Rough figures, taken from calculations and perturbed at random

At the approximate HSE06 level, interstitial O atoms [0] in 3C-SiC (remark: r2SCAN's barrier changed by +0.33 eV from the smaller supercell to the larger, so it may not be converged in the cell's size) shows a long-range migration barrier (in all three dimensions) of 2.9 eV.

At the approximate r2SCAN level, Sb on interstitial sites in charge state +1 in SnO (P4/nmm) (tetragonal) shows a long-range migration barrier (within the (0 0 1) plane) of 0.54 eV.

At the approximate HSE06 level, N_i with charge +1 in GeO2 (P42/mnm) (rutile) shows a diffusion barrier (in all three dimensions) of 0.88 eV.

At the approximate r2SCAN level, Au on the Rh site paired with a Rh vacancy in fcc Rh shows a long-range migration barrier (in all three dimensions) of 1.3 eV.

At the approximate r2SCAN level, Re_Ta–V_Ta pair in TaC (Fm-3m) (rock-salt) (remark: The lowest form has the vacancy as far from the guest as the definition allows, so they may repel, and be kept together only by the definition) shows a hopping barrier for long-range diffusion (in all three dimensions) of 4.57 eV.

At the approximate r2SCAN level, the +3 state of B_i in LaAlO3 (R-3c) (rhombohedral) shows a rate-limiting migration barrier (within the (0 0 1) plane) of 1.37 eV.

At the approximate r2SCAN level, the +2 state of interstitial Ni in hexagonal La2O3 (unpaired electrons: 2) (remark: The lowest form's or the saddle's largest moves, in the smaller cell and then in HSE06, add up to over 0.8 Å, so HSE06's value is less sure) shows a migration barrier (within the (0 0 1) plane) of 0.94 eV.

At the approximate r2SCAN level, vacancy-mediated Sn diffusion in HfO2 (P21/c) (monoclinic, on Hf's site, paired with a vacancy of Hf, charge -4) shows a migration barrier (along [0 0 1]) of 2.49 eV.

At the approximate r2SCAN level, the -1 state of interstitial As atoms in zinc-blende CdTe shows a hopping barrier for long-range diffusion (in all three dimensions) of 0.8 eV.

At the approximate r2SCAN level, Cr atom at an interstitial site in charge state +1 in bulk 2H-MoS2 (unpaired electrons: 5) shows a migration barrier (within the (0 0 1) plane) of 0.93 eV.

According to approximate HSE06, the +3 state of interstitially diffusing B in zircon, ZrSiO4 has a migration barrier (along [0 0 1]) of 0.39 eV.

At the approximate r2SCAN level, the Y_Zr-V_Zr pair in charge state -5 in ZrO2 (tetragonal) (remark: r2SCAN's barrier changed by -0.88 eV from the smaller supercell to the larger, so it may not be converged in the cell's size; The guest and the vacancy have formal charges of one sign, so they may repel, and be kept together only by the definition; With this defect the whole of the smaller supercell can distort from the tetragonal structure, and fall in r2SCAN by 0.9 eV; The lowest form's or the saddle's largest moves, in the smaller cell and then in HSE06, add up to over 0.8 Å, so HSE06's value is less sure) shows a migration enthalpy (within the (0 0 1) plane) of 3.46 eV.

According to approximate r2SCAN, diffusing Ar interstitials with charge 0 in β-Ga2O3 has a migration barrier (along [0 1 0]) of 0.68 eV.

According to approximate r2SCAN, diffusing Ga interstitials, q = +1 in Y2O3 (Ia-3) (bixbyite) has a kinetic barrier to long-range diffusion (in all three dimensions) of 0.65 eV.

According to approximate r2SCAN, Sn_Zn bound to a nearest-neighbour Zn vacancy carrying total charge 0 in ZnO (wurtzite) has a rate-limiting migration barrier (within the (0 0 1) plane) of 1.36 eV.

At the approximate r2SCAN level, Be migration by the interstitial mechanism in Al2O3 (R-3c) (corundum, charge +2) shows a rate-limiting migration barrier (in all three dimensions) of 1.94 eV.